Estimated by a model fitted to DFT

## cubic indium oxide, C–P complex (CO–PIn)
ML-estimated HSE06 results
complex binding energy (positive = bound) for (C_O–P_In) (q = +2) from C_O (q = +2) + P_In (q = 0): 2.96 eV

## aluminum nitride, As–Ti complex (AsN–TiAl)
surrogate HSE06 results
complex binding energy (positive = bound) for (As_N–Ti_Al) (q = +1) from As_N (q = 0) + Ti_Al (q = +1): 0.47 eV